Machine-learning estimates, not calculations

[ML-predicted r²SCAN+rVV10] Ta2Ni (110) covered by strontium (0001): work per unit area to separate the interface into two free surfaces = 2.25 J/m2
[ML-predicted r²SCAN+rVV10] CuPN2 (100) covered by Bi4Se3 (0001) (remark: this method failed a lab check: work of separation): work per unit area to separate the interface into two free surfaces = 1.11 J/m2